## sodium niobate in R-3
ML-LDA results
ΔH_f: -2.8 eV per atom

## Ta7MnCu3Ni2O23 in C2
ML-r2SCAN+U results
ΔH_f: -2.6 eV per atom

## Y2Sc3ZnGeO11 in P-1
ML-r²SCAN results
ΔH_f: -3.1 eV per atom

## Hf11B2MoCN18 in Cm
ML-r2SCANh results
ΔH_f: -1.5 eV per atom